Estimated by a model fitted to DFT

1. rhombohedral copper aluminum oxide (01-12) on top of cubic lanthanum nitride (100): ML-predicted r²SCAN+rVV10 separation work 0.97 J m⁻²
2. R-3m PtCoO2(01-12) on P63/mmc Nb2GaC(10-10): ML-predicted r²SCAN+rVV10 separation work 2.24 J m⁻²
3. CrB-type tantalum monoboride (010) on top of cubic AuZn(110): ML-predicted r²SCAN+rVV10 separation work 3.62 J m⁻²
4. Th3P4-type Th3Sb4(110) on top of trigonal silica(10-11): ML-predicted r²SCAN+rVV10 separation work 2.31 J m⁻²